At the ML-HSE06 + SOC level, the interface of InAs0.875Sb0.125 with Zn0.625Mg0.375Se, strained to InP (001) shows an estimated band gap of InAs0.875Sb0.125 of 0.17 eV.